These calculated values have been blurred a little, so none is exact.

Going by approximate r2SCAN, the segregation energy (from the interior of Ge) for the Si0.5Ge0.5/Ge(001) heterojunction with an interfacial Ge or Si atom replaced by Mg (1.55 x 10^14 cm^-2) (remark: the alloy is an ordered stand-in) should be about 0.1 eV.
For O substituting for N at the AlN/GaN(0001) heterointerface (0.71 x 10^14 cm^-2), the segregation energy (from the interior of GaN) expected from approximate r2SCAN is 0.25 eV.
At the approximate r2SCAN level, the segregation energy (from the interior of Al0.5Ga0.5As) for C substituting for As at the Al0.5Ga0.5As/GaAs(001) heterointerface (0.78 x 10^14 cm^-2) is about -0.09 eV.
Next is interfacial O_i in Si0.75Ge0.25/Si(001) (0.84 x 10^14 cm^-2) (remark: the alloy is an ordered stand-in; a nearly equal site gives another shift), where approximate r2SCAN puts the segregation energy (from the interior of Si) at about -0.02 eV.
The segregation energy (from the interior of Si0.5Ge0.5) obtained with approximate HSE06 for interfacial Cu_i in Si0.5Ge0.5/Ge(001) (1.55 x 10^14 cm^-2) (remark: another sort of site lies lower; the alloy is an ordered stand-in) is about 0.03 eV.
Approximate r2SCAN predicts the segregation energy (from the interior of GaSb) for Cd substituting for Ga at the InAs/GaSb(001) heterointerface (1.33 x 10^14 cm^-2) to be about -0.1 eV.
Estimated segregation energy (from the interior of GaAs) for O substituting for As at the Al0.25Ga0.75As/GaAs(001) heterointerface (1.56 x 10^14 cm^-2) (approximate r2SCAN): about -0.47 eV.
The approximate HSE06 prediction for the segregation energy (from the interior of GaSb) of Cd substituting for Ga at the InAs/GaSb(001) heterointerface (1.33 x 10^14 cm^-2) is about 0.0 eV.
For a system consisting of O substituting for As at the Al0.25Ga0.75As/GaAs(001) heterointerface (1.56 x 10^14 cm^-2), the approximate HSE06 segregation energy (from the interior of GaAs) is -0.53 eV.
Next is GaP on Si(001) with Mg incorporated on Si sites at the interface (0.84 x 10^14 cm^-2), where approximate r2SCAN puts the segregation energy (from the interior of Si) at about -1.85 eV.
With the approximate HSE06 functional, the segregation energy (from the interior of In0.5Ga0.5As) for Te substituting for As at the In0.5Al0.5As/In0.5Ga0.5As(001) heterointerface (1.44 x 10^14 cm^-2) works out to about 0.08 eV.
For the Si/Si0.75Ge0.25(001) heterojunction with Br incorporated interstitially at the interface (1.66 x 10^14 cm^-2) (remark: the alloy is an ordered stand-in), the segregation energy (from the interior of Si0.75Ge0.25) expected from approximate r2SCAN is 0.0 eV.
In the case of Bi substituting for Ge or Si at the Si0.75Ge0.25/Si(001) heterointerface (1.69 x 10^14 cm^-2) (remark: the alloy is an ordered stand-in), the segregation energy (from the interior of Si) from approximate r2SCAN is 0.0 eV.
